Machine-learning estimates, not calculations

cubic BaNbO3(110) on top of trigonal Ag2F(01-11); estimated r2SCAN+rVV10; ideal work of separation (W_sep): 2.03 J/m²
hexagonal MnAs(10-11) on top of hexagonal Nb4AlC3(0001); estimated r2SCAN+rVV10; ideal work of separation (W_sep): 3.4 J/m²